ML-r²SCAN gives BaTiSn (P63/mmc, hexagonal) an ε2 at 3 eV excluding the intraband (Drude) term of 11. ML-r2SCAN+rVV10 gives CoPtBi2 (Cmcm, orthorhombic) an ε2 at 3 eV excluding the intraband (Drude) term of 16. ML-r²SCAN predicts that Sr2Pt3As2 (Amm2, orthorhombic) has an ε2 at 3 eV excluding the intraband (Drude) term of 10. ML-r²SCAN predicts that Sc8Ru2Pt (Imm2, orthorhombic) has an ε2 at 3 eV excluding the intraband (Drude) term of 15. ML-r²SCAN gives Ba18CaAg3Pd4Rh (P-3m1) an ε2 at 3 eV excluding the intraband (Drude) term of 4.5. ML-r²SCAN gives Zn3In2Ga3Cu4Ni4 (R3, rhombohedral) an ε2 at 3 eV excluding the intraband (Drude) term of 14. ML-r²SCAN predicts that Ba2Fe4InAs3 (P-4m2, tetragonal) has an ε2 at 3 eV excluding the intraband (Drude) term of 10. ML-r²SCAN predicts that HfZr5As2 (Pbam, orthorhombic) has an ε2 at 3 eV excluding the intraband (Drude) term of 14. ML-r²SCAN gives Sr2Mg6Au3 (P-62m) an ε2 at 3 eV excluding the intraband (Drude) term of 3.6. ML-r²SCAN gives V6MnZn2 (P-62m, hexagonal) an ε2 at 3 eV excluding the intraband (Drude) term of 22. ML-r²SCAN predicts that Sc6In12Ir3PdRh2 (Amm2, orthorhombic) has an ε2 at 3 eV excluding the intraband (Drude) term of 15. ML-r²SCAN gives Ca3Ni2Al3 (P63/mmc, hexagonal) an ε2 at 3 eV excluding the intraband (Drude) term of 10. ML-r²SCAN gives MgNiTi (P4/nmm) an ε2 at 3 eV excluding the intraband (Drude) term of 17. ML-r²SCAN gives Sc3MoZn3Si2 (P-62m, hexagonal) an ε2 at 3 eV excluding the intraband (Drude) term of 17. ML-r²SCAN predicts that STa4Fe5 (P4/mmm, tetragonal) has an ε2 at 3 eV excluding the intraband (Drude) term of 21. ML-r²SCAN gives MgPt4Mn3 (I4/mmm) an ε2 at 3 eV excluding the intraband (Drude) term of 16.